Estimates for ideal, clean interfaces

Pd3Te2 (110) grown on ZrB2 (0001) was studied in ML-r²SCAN+rVV10, where its work of separation equals 3.9 J/m².
P3221 SiO2(10-10) on R-3m KLaTe2(0001) was studied in ML-r²SCAN+rVV10, where its work of separation equals 0.9 J/m².
Within ML-r²SCAN+rVV10, Al (001) in contact with TaN-terminated ε-Fe2N-structured Ta2N (11−21) (remark: this method has passed no lab check, and failed one on pairs that react) is found to have a work of separation of 3.1 J/m².
TaN (10-10) [P-6m2] grown on PtSi (100) was studied in ML-r²SCAN+rVV10, where its work of separation equals 1.9 J/m².
Ga (010) in contact with berlinite-structured AlPO4 (10−12) was studied in ML-r²SCAN+rVV10 (remark: this method failed a lab check: a work of adhesion's change between two substrates), where its work of separation equals 0.4 J/m².
P63/mmc Hf(10-10) on P21/m Nb2Se3(10-1) was studied in ML-r²SCAN+rVV10, where its work of separation equals 2.3 J/m².
Within ML-r²SCAN+rVV10, Pd7Se2 (001) grown on LaGaO3 (100) (remark: this method failed a lab check: work of separation) is found to have a work of separation of 1 J/m².
MnIr (101) grown on ScSi (001) was studied in ML-r²SCAN+rVV10, where its work of separation equals 3.3 J/m².